Approximate values: calculated results with some random noise added.

For the N_O–Ca_Hf pair in monoclinic hafnium oxide, the lowest energy found relative to the nearest-neighbour configuration for defects 4.49 Å apart in charge state -3 at the approximate r²SCAN level of theory is about -0.09 eV.
If you need the binding energy Eb for neutral pair from neutral constituents (energy cost of separating the pair) for the V_Si–S_O pair in α-quartz silica, approximate HSE06 gives 6.71 eV.
According to approximate HSE06, the binding energy Eb for neutral pair from neutral constituents (energy cost of separating the pair) for the Sn_Ga–In_Ga pair in gallium nitride equals -0.28 eV.
Entry for the orthorhombic GeAsSe(001)/orthorhombic ScAlN2(010) [wurtzite (10-10)] interface: approximate r²SCAN+rVV10 work of separation = about 1.55 J m-2.
The predicted VBM of Mo0.75W0.25Se2 relative to PtS2 for 1L-PtS2/1L-Mo0.75W0.25Se2 (remark: this method failed a lab check: barrier for holes), using approximate r²SCAN+rVV10 with HSE06 band edges, is 1.8 eV.
Note that the approximate r²SCAN+rVV10 work of separation for the orthorhombic Fe3Al2Si4(001)/orthorhombic MoO3(100) interface (remark: this method failed a lab check: work of separation) is about 2.12 J m-2.
When diffusion of As-site P via As vacancies in gallium arsenide (q = -1) is treated with approximate HSE06, the highest TS energy among impurity hops is about 2.5 eV.
